Rough figures, taken from calculations and perturbed at random

The Sr_Hf-Fᵢ associate in monoclinic hafnium oxide was studied in approximate DFT-HSE06 (remark: Sr_Hf–F_i(0) can rearrange into a lower defect; the host may rearrange around Sr_Hf–F_i(0); Sr_Hf–F_i can rearrange into a lower defect; the host may rearrange around Sr_Hf(0); the host may rearrange around F_i(0); F_i can rearrange into a lower defect), where its complex binding energy (Sr_Hf× + Fᵢ× ⇌ (Sr_Hf–Fᵢ)×, > 0 is attractive) equals 2.09 eV.

The B_Si-C_Si associate in alpha-quartz silica in P3₂21 was studied in approximate DFT-HSE06, where its complex binding energy (B_Si′ + C_Si× ⇌ (B_Si–C_Si)′, > 0 is attractive) equals -0.28 eV.

Within approximate DFT-HSE06, the Ta_Mo-Vac_S associate in 2H-molybdenum disulfide in P6₃/mmc is found to have a complex binding energy (Ta_Mo′ + Vac_S′ ⇌ (Ta_Mo–Vac_S)′′, > 0 is attractive) of -0.42 eV.

The Be_Si-Sc_Si associate in 4H-silicon carbide in P6₃mc was studied in approximate DFT-HSE06 (remark: Be_Si–Sc_Si can rearrange into a lower defect), where its complex binding energy (Be_Si× + Sc_Si× ⇌ (Be_Si–Sc_Si)×, > 0 is attractive) equals 0.8 eV.

The C_Si-Pt_Si associate in silicon-I was studied in approximate DFT-HSE06, where its complex binding energy (neutral defects, > 0 is attractive) equals 0.64 eV.

Within approximate DFT-HSE06, the C_O-Sc_Zr associate in monoclinic zirconia (remark: C_O–Sc_Zr(+3) has rearranged away from the named sites) is found to have an E_CBM - E(+5/+3) of 2.94 eV.

The Ga_Al-Ge_Al associate in sapphire (alumina) was studied in approximate DFT-HSE06 (remark: some electrons of Ga_Al–Ge_Al(-3) may be the host's own), where its E(−1/−3) - E_VBM equals 7.69 eV.

The In_Ga-Gaᵢ associate in hexagonal gallium nitride was studied in approximate DFT-HSE06 (remark: the host may rearrange around In_Ga–Ga_i(-1)), where its complex binding energy (Fermi energy at the conduction band edge, > 0 is attractive) equals 0.42 eV.

Within approximate DFT-HSE06, the O_N-Si_Al associate in wurtzite aluminum nitride is found to have an E(+2/0) - E_VBM of 3.96 eV.

Geᵢ diffusion in boron nitride (BN) in F4̄3m (zinc-blende, charge state 0) was studied in approximate DFT-HSE06, where its migration barrier for 3D percolation equals 6.09 eV.

Within approximate DFT-HSE06, Ga on Zn's site next to a vacancy of O in wurtzite ZnO in P63mc is found to have a complex binding energy (Ga_Zn• + Vac_O× ⇌ (Ga_Zn–Vac_O)•, > 0 is attractive) of -0.04 eV.

Ti_Hf in HZO (HfZrO₄) in Pc (atomically ordered alloy) was studied in approximate DFT-HSE06, where its E(0/−1) - E_VBM equals 3.66 eV.

The B_C-Si_C associate in carbon (C) in Fd3̄m was studied in approximate DFT-HSE06, where its complex binding energy (B_C′ + Si_C× ⇌ (B_C–Si_C)′, > 0 is attractive) equals -0.76 eV.